Machine-learning estimates for possibly hypothetical materials:

1. amorphous Si36Al35Hf20Zr9 oxide: ML-DFT-r2SCAN (remark: a learned potential made the glass) static dielectric constant 8.9
2. melt-quenched amorphous SiAlON (29.3 at.% Si, 9.8 at.% Al, 36.6 at.% O and 24.4 at.% N): ML-DFT-r2SCAN (remark: a learned potential made the glass) static dielectric constant 6.74
3. amorphous Ge29Se40Te31: ML-DFT-r2SCAN (remark: a learned potential made the glass) static dielectric constant 13.5
4. amorphous Te96Y4 oxynitride with 90% N: ML-DFT-r2SCAN (remark: a learned potential made the glass) static dielectric constant 21.7
5. melt-quenched amorphous Ge-S-Te (34 at.% S and 28 at.% Te, balance Ge): ML-DFT-r2SCAN (remark: a learned potential made the glass) static dielectric constant 15.1
6. amorphous Al88Hf12 oxynitride with 50% N: ML-DFT-r2SCAN (remark: a learned potential made the glass) static dielectric constant 11.2
7. melt-quenched amorphous phosphorus yttrium zirconium titanium oxide (Y/(P+Y+Zr+Ti) = 0.31, Zr/(P+Y+Zr+Ti) = 0.26, Ti/(P+Y+Zr+Ti) = 0.09): ML-DFT-r2SCAN (remark: a learned potential made the glass) static dielectric constant 13.7
8. melt-quenched amorphous germanium aluminum oxide (Ge0.77Al0.23O1.885): ML-DFT-r2SCAN (remark: a learned potential made the glass) static dielectric constant 6.42
9. melt-quenched amorphous calcium silicon titanium aluminum oxide (Si/(Ca+Si+Ti+Al) = 0.3, Ti/(Ca+Si+Ti+Al) = 0.18, Al/(Ca+Si+Ti+Al) = 0.12): ML-DFT-r2SCAN (remark: a learned potential made the glass) static dielectric constant 10.8
10. melt-quenched amorphous titanium tantalum zinc oxide (Ta/(Ti+Ta+Zn) = 0.16, Zn/(Ti+Ta+Zn) = 0.11): ML-DFT-r2SCAN (remark: a learned potential made the glass) static dielectric constant 27.8
11. amorphous Nb32Te43S25: ML-DFT-r2SCAN (remark: a learned potential made the glass) static dielectric constant 20.3
12. melt-quenched amorphous Te-Ta (15 at.% Ta, balance Te): ML-DFT-r2SCAN (remark: a learned potential made the glass) static dielectric constant 31.0